1. amorphous SnGeTeS (atomic ratio Sn:Ge:Te:S = 18:46:16:20): ML-r2SCAN with HSE06's shift (remark: a learned potential made the glass; this method failed a lab check) predicted Tauc gap 0.43 eV
2. zirconium silicon sulfide–gallium selenide monolayer interface: ML-r2SCAN+rVV10 with HSE06 band edges (remark: this method failed a lab check) electron barrier 1.49 eV